# Machine-learning estimates for known or invented materials (not simulated directly)

With ML-HSE06, we obtain for orthorhombic NpO₂Cl₂ in Pnma, orthorhombic a predicted energy band gap of 3.02 eV.
With ML-HSE06, we obtain for orthorhombic RhAu₃F₉ in C222₁, orthorhombic a predicted energy band gap of 0.82 eV.
Calculations on Cd3Te2S in Cmc21 with ML-HSE06 yield a predicted energy band gap of 1.66 eV.
With ML-HSE06, we obtain for rhombohedral Ba₆SbFe(BO₃)₆ in R-3, rhombohedral a predicted energy band gap of 2.22 eV.